Surrogate-model predictions

- Pm-3m PrMg(100) on R-3 SbI3(0001): ML-r2SCAN+rVV10 (remark: this method failed a lab check: work of separation) work of separation 1.8 J/m²
- film of cubic CdSe(110) on Mg2Si(110): ML-r2SCAN+rVV10 work of separation 1.4 J/m²